Estimates for ideal, clean interfaces

Q: What does ML-predicted r²SCAN+rVV10 give for P213 PtAl(100) on Immm K2PtS2(001) (remark: this method failed a lab check: work of separation)?
A: The work of separation is 0.47 J/m².

Task: estimate the ML-predicted r²SCAN+rVV10 result for NiSb2 (110) covered by YRh2 (110).
Answer: work of separation 3.21 J/m²

Task: estimate the ML-predicted r²SCAN+rVV10 result for Sc(0001) on ZrN(110) (rock salt structure) (remark: this method has passed no lab check, and failed one on pairs that react).
Answer: work of separation 3.71 J/m²

Q: What does ML-predicted r²SCAN+rVV10 give for cubic CdSe (100) covered by tetragonal YSi2 (001) (remark: this method failed a lab check: work of separation)?
A: The work of separation is 0.95 J/m².

Q: What does ML-predicted r²SCAN+rVV10 give for Pd(111) on OsB2(210) (ruthenium diboride structure) (remark: this method has passed no lab check, and failed one on pairs that react)?
A: The work of separation is 3.7 J/m².

Task: estimate the ML-predicted r²SCAN+rVV10 result for FePt (100) covered by Er (0001).
Answer: work of separation 4.34 J/m²